Estimates, from a fitted model

Columns: ML-estimated transverse sound velocity [km/s]; ML-estimated mean atomic volume [Å³ per atom]; ML-estimated melting temperature [K]; ML-estimated Debye temperature θ_D [kelvin]
TiZnSb2Pt2, 2.2, 19.71, 1335, 250
Rb0.06Tl0.94Br [Pm-3m], 1.1, 33.0, 700, 120
ZnCa2Sb2, 2.4, 28.0, 1354, 260
NaFe0.29Cu0.71Sb, 1.9, 23.0, 910, 220
ZrSi0.25Ge0.75, 3.4, 18.24, 2293, 430
RuMoHf, 2.7, 16.62, 2367, 340
Ta5Ni12Yb3As9, 2.3, 14.71, 1547, 280
BaGe2Sn2, 1.9, 27.3, 962, 220